Estimates, from a fitted model

Columns: ML-estimated bulk modulus K [GPa]; ML-estimated coefficient of thermal conductivity [W/m·K]; ML-estimated mean atomic volume [Å³]
TaBe12 142, 55, 8.70
Mo0.92Cr0.08 258, 113, 15.25
ErWC2 224, 14.3, 12.57
CeSn2 59, 10.6, 27.5
CrCl 28.4, 2.78, 19.60
TiZnO 144, 5.4, 11.89
EuCoS3 71, 2.44, 18.64
tellurium hexafluoride 8.8, 1.91, 15.23
Cr0.4Ga0.6CuO2 170, 4.08, 11.12
SeICl5 8.8, 0.62, 30.4
NdMn2 63, 3.52, 19.20
Ce1.72Mn6.28O12 153, 2.67, 11.02
Hf3AgPd 132, 22.1, 19.51
Lu2Al5Ir3 [Ibam, No. 72] 154, 16.6, 16.86
NaLi2BAs2O8 55, 2.78, 11.35
SmCu6.43Al5.57 112, 36.7, 14.76
Ca3CO5 87, 3.53, 12.90
Ga3SiS2 51, 5.5, 21.2
Na6SeO6 46.8, 2.23, 13.55
EuZnPO 75, 2.87, 17.88
Ba2MgBr2Cl4 31.5, 0.74, 28.4
YGe4Ru4 167, 5.6, 16.06
Ti2AlC0.2N0.8 [P6_3/mmc, No. 194] 166, 26.7, 13.11
SiNF [R-3m] 63, 23.8, 11.62
NCuO2 [R-3m, No. 166] 30.3, 2.87, 12.38
B0.8Fe1.2N0.89 221, 13.3, 8.20
Fe1.0801Zn0.0109Al1.908O4 206, 6.9, 9.71
CuAg2O2 95, 2.20, 13.79
Na3H7Ti 29.2, 3.00, 10.67
HfS 154, 22.7, 17.12
Cu3Co5 157, 93, 11.39
CrISe 20.2, 2.91, 26.4